Estimates, from a fitted model

For each compound: ML-estimated thermal conductivity [W/mK]; ML-estimated Young's modulus [gigapascals]; ML-estimated enthalpy of formation [eV/atom]; ML-estimated θ_D [K]
F₁₅Li₄Pd₂Rb₃: 1.2 45.4 -2.5 294
Bi₃Na₃S₉Sm₂: 0.76 58 -1.2 232
Tm2Ba3Zn6P8: 1.5 94 -1.0 315
CuCr₁.₇₉Sn₀.₂₁S₄: 2.0 92 -0.78 332
MgO₃Zr [R-3c]: 7.4 243 -3.5 627
KO₆ScSn₂: 5.1 190 -2.5 516
MgTePd2O12: 5.5 72 -0.66 329
C₂Lu₂O₇: 3.6 137 -2.7 406
Ba₂HoSbSe₆: 0.54 56 -1.6 199
Ge₂Nd₂O₇: 2.2 148 -2.9 435
CuSbSCl2: 1.0 43.7 -0.65 228
Gd₉Nb₃O₂₅Zr₂: 1.1 187 -3.6 431
HfIn: 26 151 -0.30 263
MoO₅Pd: 4.1 64 -1.3 296
Li4In2MnSe6: 2.0 40.0 -1.0 225
Au₂Ca₉O₁₂: 2.8 149 -2.7 431
CoGa2GeO6 [P21/c]: 4.3 175 -2.0 519
BrLi₃S [Pm-3m]: 2.3 59 -1.6 381
CaSr3Ge2: 1.0 49.7 -0.62 246
CCo₂Te: 10 107 0.09 281
Cl₃Cs₂F₃Pd: 0.76 16.7 -1.8 144
Si₃I₁.₈₅₅Cl₁.₈₅₅O₀.₂₂ [Fd-3m]: 1.1 19.1 -0.64 157
AuNaO₆Ru₂: 3.9 143 -1.0 377
HgH₀.₃₄I₁.₆₆: 0.40 15.4 -0.24 90.6
CdGa₄S₇: 2.0 61 -0.9 281
FI: 1.2 18.9 -0.9 138
Cu3NbS2.65Se1.35: 2.9 65 -0.67 277
LiBr₀.₉₉I₀.₀₁: 1.5 38.9 -1.8 253
Br₁₈Sb₃Tl [P-3]: 0.53 12.5 -0.53 109
Ga₃Li₃Se₂Te₆Ti: 1.0 36.9 -0.79 189
AsMnZr: 5.5 190 -0.9 387
F₉K₄P: 1.0 28.1 -3.1 273